amorphous Sb41Si12Se39Te8 by ML-r2SCAN+rVV10 (remark: a learned potential made the glass) → mass density (ρ) 4.93 g/cm3
29La₂O₃–47.3HfO₂–23.7Al₂O₃ glass (mol%) by ML-r2SCAN+rVV10 (remark: a learned potential made the glass) → mass density (ρ) 6.47 g/cm3
amorphous Mo75Ta25 oxide by ML-r2SCAN+rVV10 (remark: a learned potential made the glass) → mass density (ρ) 5.22 g/cm3
glassy Co₆₇B₂₃W₁₀ by ML-DFT (r2SCAN) (remark: a learned potential made the glass) → mass density (ρ) 10.01 g/cm3
amorphous B50N38Hf12 oxide by ML-r2SCAN+rVV10 (remark: a learned potential made the glass) → mass density (ρ) 3.51 g/cm3
43.9MgO–30.6SiO₂–23.5HfO₂–2Nb₂O₅ glass (mol%) by ML-r2SCAN+rVV10 (remark: a learned potential made the glass) → mass density (ρ) 4.74 g/cm3
Ti₀.₅₃Hf₀.₄₇O₀.₈N₀.₈ glass by ML-r2SCAN+rVV10 (remark: a learned potential made the glass) → mass density (ρ) 7.14 g/cm3
39.3Ta₂O₅–51.9TiO₂–8.9Sc₂O₃ glass (mol%) by ML-r2SCAN+rVV10 (remark: a learned potential made the glass) → mass density (ρ) 6.24 g/cm3